Estimated by a model fitted to DFT

formula; space group; system; theory; migration barrier [eV]
SiC; F-43m; Sc migration by the interstitial mechanism, 3C, charge +3; ML-predicted r2SCAN; 2.78